Machine-learning estimates, not calculations

compound & space group & system & theory & result \\
\hline
4H-SiC & - & Li in an interstitial position complexed with vanadium at the Si position & surrogate hybrid DFT (HSE06) & binding energy (positive if they attract) (between neutral defects) 2.3 eV \\
wurtzite GaN & P63mc & complex of an interstitial F atom and P occupying one Ga site at nearest-neighbour separation & ML-predicted HSE06 & energy lowering upon pairing, P_Ga(0) + F_i(-1) → P_Ga–F_i(-1) 0.8 eV \\
Hf0.5Zr0.5O2 in hafnia's polar orthorhombic form, with Hf and Zr in alternate (001) planes & - & P at a Zr site beside In on the Zr site & ML-predicted HSE06 & binding energy of the neutral pair 4.37 eV \\
silicon & - & Pt replacing a Si atom paired with an extra, interstitial Mn atom & ML-HSE06 & binding energy (Fermi level at mid-gap) 1.27 eV \\